Estimated by a model fitted to DFT

cubic Co2MnSi(110) on a B2 TbMg(100) substrate by ML-estimated r²SCAN+rVV10 => ideal work of separation 3.1 J/m²
orthorhombic BaCO3(101) on a cubic SrTiO3(100) substrate by ML-estimated r²SCAN+rVV10 => ideal work of separation 1 J/m²
orthorhombic NiGe(101) on a tetragonal Hf3Ge2(100) substrate by ML-estimated r²SCAN+rVV10 => ideal work of separation 3.3 J/m²
rhombohedral NdAlO3(10-14) on a cubic GaP(110) substrate by ML-estimated r²SCAN+rVV10 => ideal work of separation 1 J/m²
Fd-3m ZrW2(111) on Pm-3m HoRh(110) by ML-estimated r²SCAN+rVV10 => ideal work of separation 3.9 J/m²
Al(001) on TiO2(101) (rutile structure) by ML-estimated r²SCAN+rVV10 (remark: this method failed a lab check: a work of adhesion's change between two substrates) => ideal work of separation 1.4 J/m²
tetragonal HfO2(100) on a trigonal BeF2(10-10) substrate by ML-estimated r²SCAN+rVV10 => ideal work of separation 1.6 J/m²
Ce(001) in contact with SrF2(111) by ML-estimated r²SCAN+rVV10 (remark: this method failed a lab check: a work of adhesion's change between two substrates) => ideal work of separation 0.7 J/m²
TaN(11-20) (P-62m) on a cubic NiMnSb(100) substrate by ML-estimated r²SCAN+rVV10 => ideal work of separation 2.6 J/m²
tetragonal MoO2(100) on a monoclinic TaSe3(001) substrate by ML-estimated r²SCAN+rVV10 => ideal work of separation 0.3 J/m²
L10 NbIr(110) on an orthorhombic Mo2C(010) substrate by ML-estimated r²SCAN+rVV10 => ideal work of separation 5 J/m²
cubic NiAl(110) on a rhombohedral RbLaO2(0001) substrate by ML-estimated r²SCAN+rVV10 (remark: this method failed a lab check: work of separation) => ideal work of separation 0.5 J/m²
cubic HoTl(100) on a cubic Fe(110) substrate by ML-estimated r²SCAN+rVV10 => ideal work of separation 3.4 J/m²
tetragonal HfSiS(001) on an anti-ThCr2Si2-type La2BiO2(103) substrate by ML-estimated r²SCAN+rVV10 => ideal work of separation 0.8 J/m²
hcp Er(0001) on a CsCl-type NdCd(111) substrate by ML-estimated r²SCAN+rVV10 => ideal work of separation 2.2 J/m²
CsCl-type HoHg(100) on a tetragonal K2PtCl4(201) substrate by ML-estimated r²SCAN+rVV10 (remark: this method failed a lab check: work of separation) => ideal work of separation 1.9 J/m²
I-43d Y2C3(110) on P61 In2Se3(10-10) by ML-estimated r²SCAN+rVV10 (remark: this method failed a lab check: work of separation) => ideal work of separation 2 J/m²
rhombohedral BaSnF6(01-12) on a cubic RbBr(100) substrate by ML-estimated r²SCAN+rVV10 => ideal work of separation 0.4 J/m²
R-3m HgIn(11-20) on I4/mmm SrGa4(103) by ML-estimated r²SCAN+rVV10 => ideal work of separation 1.2 J/m²
Ccce AuSn4(010) on I4/mmm TiAl3(101) by ML-estimated r²SCAN+rVV10 => ideal work of separation 2.1 J/m²
cubic CoSi2(110) on an orthorhombic Y3TaO7(100) substrate by ML-estimated r²SCAN+rVV10 (remark: this method failed a lab check: work of separation) => ideal work of separation 1.2 J/m²
tetragonal TiAlN2(001) [rock salt (100)] on a cubic KMgF3(110) substrate by ML-estimated r²SCAN+rVV10 (remark: this method failed a lab check: work of separation) => ideal work of separation 1.1 J/m²
Pm-3m Ni3Si(100) on Pm-3m SmRh(100) by ML-estimated r²SCAN+rVV10 => ideal work of separation 4.6 J/m²
orthorhombic ZrTe5(010) on a fcc Rh(100) substrate by ML-estimated r²SCAN+rVV10 => ideal work of separation 1.9 J/m²
I4/mmm TaNi2(001) on Fm-3m Co2MnSi(110) by ML-estimated r²SCAN+rVV10 => ideal work of separation 4.3 J/m²
tetragonal YB4(100) on a tetragonal CuAu(110) substrate by ML-estimated r²SCAN+rVV10 => ideal work of separation 2.7 J/m²
Cmcm TaB(010) on I4/mmm Ba4As2O(101) by ML-estimated r²SCAN+rVV10 (remark: this method failed a lab check: work of separation) => ideal work of separation 1.5 J/m²
R-3 Pd20Te7(11-20) on P6222 NbSi2(10-10) by ML-estimated r²SCAN+rVV10 => ideal work of separation 3.2 J/m²
cubic ScPt(110) on a marcasite-type OsSb2(110) substrate by ML-estimated r²SCAN+rVV10 (remark: this method failed a lab check: work of separation) => ideal work of separation 2.2 J/m²
R-3m Bi(0001) on Pbca PdS2(001) by ML-estimated r²SCAN+rVV10 (remark: this method failed a lab check: work of separation) => ideal work of separation 0.4 J/m²
orthorhombic PtSi(011) on an orthorhombic SrGa2Te4(110) substrate by ML-estimated r²SCAN+rVV10 (remark: this method failed a lab check: work of separation) => ideal work of separation 1.2 J/m²
γ′-Cu3Al(100) on a trigonal La2O3(0001) substrate by ML-estimated r²SCAN+rVV10 (remark: this method failed a lab check: work of separation) => ideal work of separation 1.1 J/m²